Estimates, from a fitted model

# ML-estimated fundamental band gap [eV]
H₄SN₂O₃ 6.27
Li₂TeMoS₆ 1.86
Ba₅Al₃BrO₉ 5.12
VGeO₄ 1.89
NaMg₃S₄O₁₂ 6.65
Sr₂(S₂O₅)(SO₃) 5.10
Rb₄Sn(AsO₃)₄ 4.13
CsSbS₀.₁Te₁.₉ 0.62
Zn₀.₄₅Cd₀.₅₅Se 2.06
K3Sm(SbS4)2 2.08
Nd₈As₂S₁₅ 2.26
P4₂/mnm Sn₀.₉₁Al₀.₀₉O₂ 4.00
LiAl₂AgSe₃.₉₈Te₀.₀₂ 3.02
KDyTeS 2.74
I4₁/a PbMo₀.₉₂W₀.₀₈O₄ 3.56
LaHO₂ 5.35
B₁₄.₉₄H₁₉N₀.₀₆O₆ 6.22
Sr₃FeRhO₆ 1.51
bismuth selenide chloride (BiSeCl) (Pnma) 1.56
BaGe₂NdS₆ 2.66
Li₀.₅Na₀.₅I 5.65
MoSn₂Se₅ 0.80
CsAlGe2S6 3.33
Pm-3m Sr3Bi1.06S0.679N0.291O0.05 1.02
La₃InCuS₇ 2.35
NdTlO2 2.63
Tl₀.₉Na₀.₁S 1.38
VEuH₂O₅ 3.25
ZnBa₃(SCl₂)₂ 4.29
InSb₀.₀₃As₀.₉₇ 0.37
Li₀.₃Zn₀.₅Ge₁.₇Ga₀.₅N₃ 3.29
Cu₀.₉₇Al₁.₀₃Se₁.₉ 2.67